The (041) surface of SbZn2Ga (Cmcm) was studied in ML-r2SCAN+rVV10, where its electron work function equals 4.4 eV.
the MgPSe3 (0001)/CaH2 (001) interface was studied in ML-r2SCAN+rVV10 (remark: this method failed a lab check), where its ideal work of separation (W_sep) equals 0.3 J m-2.